Estimates, from a fitted model

By comparison, the ML-estimated bandgap of Cu₁.₇₈Zn₀.₂₂O is 2.18 electronvolts.
By comparison, the ML-estimated static dielectric constant of NaCa₀.₅Sr₀.₅VO₄ is 12.1.
By comparison, the ML-estimated average atomic volume of H10Co2PdSb3Cl2 is 12.45 Å³/atom.
By comparison, the ML-estimated bandgap of Tl₂ZnGeS₄ is 2.32 electronvolts.